Surrogate-model predictions

estimated r²SCAN+rVV10 run on P63/mmc Ho(0001) on P-3m1 Ta2C(10-10) finished: interfacial work of separation = 4.47 J m⁻²